# Learned estimates of DFT results (not first-principles results)

ML-r²SCAN+rVV10 predicts that Ca4Se3S [Pm-3m] (temp. 300 K) has a κL (isotopically pure) of 14.5 W m⁻¹ K⁻¹.